Q: What does ML-r²SCAN give for In₆GaSn₂ in C2/m?
A: The ε″ (interband, 0.5 eV) is 196.

Q: What does ML-r²SCAN give for Y₃Nb₁₂AlPd₁₀ in Cm?
A: The ε″ (interband, 0.5 eV) is 107.

Task: estimate the ML-r²SCAN result for Pd3PtSn in Pnma.
Answer: ε″ (interband, 0.5 eV) 87

Task: estimate the ML-r²SCAN result for CaPt₄Ga₂ in P4₂/mnm.
Answer: ε″ (interband, 0.5 eV) 39.1

Q: What does ML-r²SCAN give for Ni₂Cu₃Ga in Cmcm?
A: The ε″ (interband, 0.5 eV) is 72.

Task: estimate the ML-r²SCAN result for ZrMnPd6 in P4/mmm.
Answer: ε″ (interband, 0.5 eV) 41.3

Q: What does ML-r²SCAN give for Ba2Ga3La in P-62m?
A: The ε″ (interband, 0.5 eV) is 31.0.

Q: What does ML-r²SCAN give for YSc₁₂Si₉Se₅ in R3̄m?
A: The ε″ (interband, 0.5 eV) is 25.1.

Q: What does ML-r²SCAN give for MnRu3Si4 in R3?
A: The ε″ (interband, 0.5 eV) is 31.1.

Q: What does ML-r²SCAN give for Zr₂Au₄Ga in C2/m?
A: The ε″ (interband, 0.5 eV) is 39.9.

Task: estimate the ML-r²SCAN result for La₂Ni₂Zn in C2/c.
Answer: ε″ (interband, 0.5 eV) 81

Task: estimate the ML-r²SCAN result for Fe₅Ni₂Pt₇Rh₄Au in Cmmm.
Answer: ε″ (interband, 0.5 eV) 72

Q: What does ML-r²SCAN give for Mn₄Ir₅ in I4/mmm?
A: The ε″ (interband, 0.5 eV) is 88.

Task: estimate the ML-r²SCAN result for TmIrGa₃ in Pm3̄m.
Answer: ε″ (interband, 0.5 eV) 46

Task: estimate the ML-r²SCAN result for Ta₃V in P4/mmm.
Answer: ε″ (interband, 0.5 eV) 97

Q: What does ML-r²SCAN give for Ba₃Sn in P6₃/m?
A: The ε″ (interband, 0.5 eV) is 16.6.

Task: estimate the ML-r²SCAN result for NbCrB in Pnma.
Answer: ε″ (interband, 0.5 eV) 73

Q: What does ML-r²SCAN give for Ca2Co2PtCu2B4 in Fmmm?
A: The ε″ (interband, 0.5 eV) is 34.7.

Q: What does ML-r²SCAN give for PbSiAs in P2₁/c?
A: The ε″ (interband, 0.5 eV) is 3.85.

Task: estimate the ML-r2SCAN+rVV10 result for Ga₂BiP in P4̄m2.
Answer: ε″ (interband, 0.5 eV) 3.43

Q: What does ML-r²SCAN give for ZnMgSn in P4/nmm?
A: The ε″ (interband, 0.5 eV) is 22.6.

Q: What does ML-r²SCAN give for ScCo₂ZnB in P4/mmm?
A: The ε″ (interband, 0.5 eV) is 41.9.

Task: estimate the ML-r²SCAN result for Y₂CoRhZn in Imm2.
Answer: ε″ (interband, 0.5 eV) 55

Q: What does ML-r2SCAN+rVV10 give for Ge₂SrIn₂Bi₄ in C2/m?
A: The ε″ (interband, 0.5 eV) is 70.